Estimates from a network trained on simulations for possibly hypothetical materials (not simulated directly):

[ML-r2SCAN] Si4Ag8Se8SO3 in No. 2: electronic part of the relative permittivity at the r²SCAN level = 6.1
[ML-HSE06 + SOC] AlxGa1−xSb (x = 0.5)/Hg0.125Zn0.375Mg0.5Se interface, coherently strained to (001)-oriented InAs (remark: this method failed a lab check): electron barrier from the first layer into the second layer = -0.7 eV